Estimates from a network trained on simulations for real and hypothetical materials (not first-principles results)

[ML-r2SCAN] Mo, dilute limit of Si doping: heat of solution from its element = -0.54 eV
[ML-r2SCAN] U2Pd3As (P63/mmc), neutral U vacancy, U-rich: formation energy = 2.15 eV
[ML-r2SCAN] crystalline W3TaC4 on an a-Al2O3 substrate (remark: a learned potential made the glass; this method failed a lab check): effective work function = 4.03 eV
[ML-r²SCAN+rVV10] LiOH(001) (P4/nmm) with a Sb(01-15) (R-3m) overlayer (remark: this method failed a lab check): work of separation = 0.20 J/m²
[ML-RPBE] (010)-oriented B2 Si1 Ti4 surface (Cmmm): adsorption energy of O by RPBE = -2.31 eV
[ML-r2SCAN] C1 Co4 Mn2 Ru2 (I4/mmm): plasma frequency = 3.53 eV
[ML-r2SCAN] Ga4 La1 O12 Pr3 (Pm): mean lattice thermal conductivity with one isotope of each element at 300 K by the Boltzmann equation in r2SCAN = 5.6 W/(m K)
[ML-r²SCAN+rVV10 with HSE06 band edges] BiScS3 (P21/m), Sn on Bi's site, in the growth that favours it most (remark: further charges may be stable): formation energy with Fermi level in mid gap = 0.37 eV
[ML-r²SCAN+rVV10] La3 Ni3 Zn1 (Cmcm): shear modulus = 13.8 GPa
[ML-r²SCAN+rVV10] SiO2(101) (I-42d) with a BaSnO3(100) (Pm-3m) overlayer (remark: this method failed a lab check): work of separation = 2.08 J/m²
[ML-r2SCAN] ZrNb4Si3 (C2/m): bulk modulus = 184 GPa
[ML-r²SCAN+rVV10] Cu(110) (Fm-3m) with a Ti3AlC(110) (Pm-3m) overlayer, lattice match 4 (remark: this method failed a lab check): work of separation = 4.20 J/m²